Estimates for ideal, clean interfaces

With ML-estimated r2SCAN+rVV10, we obtain for Pm-3m ThRh3(110) on Immm CsS(011) (remark: this method failed a lab check: work of separation) a work of separation of 1.41 J m⁻².
With ML-estimated r2SCAN+rVV10, we obtain for Pm-3m HfIr3(111) on P63/mmc RhTe(10-10) a work of separation of 2.72 J m⁻².
With ML-estimated r2SCAN+rVV10, we obtain for Pm-3m FeRh(100) on Pnma Pt2Ge3(100) a work of separation of 3.49 J m⁻².
With ML-estimated r2SCAN+rVV10, we obtain for hexagonal Ba$_{4}$Ta$_{2}$O$_{9}$(0001) deposited on hexagonal AlN(0001)A a work of separation of 1.47 J m⁻².